Surrogate-model predictions

Task: estimate the surrogate r2SCAN result for W migration by the interstitial mechanism in GaAs (F-43m) (zinc-blende, charge +2).
Answer: activation energy for migration 1.3 eV